Neither calculated nor measured, every value below is a machine-learned model's estimate of what the named method would find. Some random noise has been added.

The estimated hybrid DFT (HSE06) value of the binding energy of the complex for neutral defects (positive if bound) for a ruthenium–lithium defect pair (Ru_{i}–Li_{i}) in zinc-blende gallium arsenide (F-43m) is about 1.24 eV.
For reference, the estimated hybrid DFT (HSE06) binding energy (positive if they attract) (between neutral defects) for a sodium interstitial complexed with a hydrogen interstitial in zinc-blende gallium phosphide (F-43m) is about 1.1 eV.
Turning to the Be_Si-Fe_Ge complex in zincblende Si0.5Ge0.5 (an ordered alloy), the estimated hybrid DFT (HSE06) binding energy for neutral defects (positive means attraction) amounts to 0.52 eV.
What does estimated hybrid DFT (HSE06) give for the incremental binding energy (separate cluster and interstitial minus the combined complex, all neutral) of an interstitial Pd atom held at a single SV defect in diamond-cubic Ge? 2.9 eV.
